About these data: all values are estimated by a machine-learned model of the named method and are neither calculated nor measured. Some random noise has been added.

The ML-estimated r2SCAN prediction for the segregation energy (final minus initial energy as the dopant leaves the semiconductor interior for the best interface site) of the Ca/SiGe(001) heterointerface hosting a substitutional S atom (remark: an idealized interface) is -3.45 eV.
The ML-estimated r2SCAN prediction for the bulk-to-interface transfer energy (dopant energy at the best interface site minus that in the semiconductor) of N at an interstitial site at the Ca/Si(110) interface (remark: an idealized interface) is -3.0 eV.
For the Te-on-Ge substitution at the interface between Au (fcc) and Ge(110) (remark: an idealized interface), the segregation energy (dopant energy at the best interface site minus that inside the semiconductor) at the ML-estimated r2SCAN level of theory is -2.62 eV.
[ML-estimated r2SCAN] The segregation energy (final minus initial energy as the dopant leaves the semiconductor interior for the best interface site) for a substitutional Mg atom at the buried interface of amorphous Al0.9Mg0.1O1.45-covered SiGe(001) (remark: an idealized interface; a learned potential made the glass) is -0.5 eV.
Question: For one Sn atom in place of a host Si atom at the TaB2/Si(001) interface (remark: an idealized interface), what is the segregation energy (minimum dopant energy over interface sites minus its energy within the semiconductor) in ML-estimated r2SCAN? Answer: -0.1 eV.
In this work, the interface segregation energy (lowest-energy interface site minus semiconductor bulk site) for the Ti3Cu4/Si(110) heterointerface hosting an interstitial Sc atom (remark: an idealized interface) at the ML-estimated r2SCAN level is -3.0 eV.
Evaluating the best-site segregation energy for the Nb interstitial at the junction of Bi and Si(001) (remark: an idealized interface) with ML-estimated r2SCAN gives about -0.1 eV.
What does ML-estimated r2SCAN give for the bulk-to-interface segregation energy of an extra Li atom between lattice sites at the interface between Ni2Ge and Ge(001) (remark: an idealized interface)? -0.7 eV.
Next is Zr at an interstitial site at the Si(111) face beneath a layer of Ni3Ge (remark: an idealized interface), where ML-estimated r2SCAN puts the dopant segregation energy (positive if the dopant prefers the semiconductor interior to every interface site) at about -2.00 eV.
Modelling the Fe interstitial sitting between the Al film and the Si(110) surface (remark: an idealized interface) with ML-estimated r2SCAN, one finds that the dopant segregation energy (best interface site relative to the semiconductor interior, negative if the interface is preferred) is -2.6 eV.
Next is an interface between ScZn12 and Si(111) containing P substituting for Si (remark: an idealized interface), where ML-estimated r2SCAN puts the segregation energy at about -0.8 eV.
If you need the dopant segregation energy for the CuGa2/Si(111) heterointerface hosting the F_i defect (remark: an idealized interface), ML-estimated r2SCAN gives -1.4 eV.
Q: What is the ML-estimated r2SCAN dopant segregation energy for one Au atom in an interstitial position at an interface site in the W/Si(110) stack (remark: an idealized interface)? A: -2.8 eV.
Within the ML-estimated r2SCAN approximation, the segregation energy per atom (most stable interface position minus a position inside the semiconductor) for H at an interstitial site at the Si(111) face beneath a layer of Ir (remark: an idealized interface) takes the value -1.04 eV.
Based on ML-estimated r2SCAN, the bulk-to-interface transfer energy (dopant energy at the best interface site minus that in the semiconductor) for BaGe on Si(001) with the Cu interstitial at the interface (remark: an idealized interface) is estimated at -0.81 eV.
Note on a single Pd interstitial at the interface of Si(001) with an overlayer of Ti2Cu3 (relaxed from COD 1525232) (remark: an idealized interface): interface segregation energy (lowest-energy interface site minus semiconductor bulk site) with ML-estimated r2SCAN is about -2.0 eV.
For the La3Se4 (relaxed from COD 1537932)/Ge(001) interface with Zn occupying one Ge site (remark: an idealized interface), ML-estimated r2SCAN gives the best-site segregation energy (interface minus semiconductor interior) as -1.0 eV.
For a single Sn atom replacing Si at the boundary between Si(110) and a film of NiAl (remark: an idealized interface), the segregation energy (minimum dopant energy over interface sites minus its energy within the semiconductor) at the ML-estimated r2SCAN level of theory is 0.0 eV.
